These calculated values have been blurred a little, so none is exact

Task: estimate the approximate HSE06 result for Al on Ga's site next to interstitial Be in wurtzite GaN (space group P63mc).
Answer: E_bind (energy cost of separating the pair) for Al_Ga× + Be_i•• -> (Al_Ga-Be_i)•• -0.02 eV

Q: What does approximate HSE06 give for Ca replacing Ga paired with Hf replacing Ga in β-gallium sesquioxide?
A: The E_bind (energy cost of separating the pair) for EF = Ev + Eg/2 is 0.77 eV.

Task: estimate the approximate HSE06 result for N replacing O paired with a vacant O site in ordered Hf0.5Zr0.5O2 (space group Pc) (alloy in an ordered configuration) (remark: a level of N_O–v_O may be missing).
Answer: E_bind (energy cost of separating the pair) for N_O• + Va_O•• -> (N_O-Va_O)••• 0.93 eV

Q: What does approximate HSE06 give for F replacing O paired with a vacant O site in ferroelectric orthorhombic hafnium(IV) oxide?
A: The E_bind (energy cost of separating the pair) for F_O• + Va_O•• -> (F_O-Va_O)••• is -0.82 eV.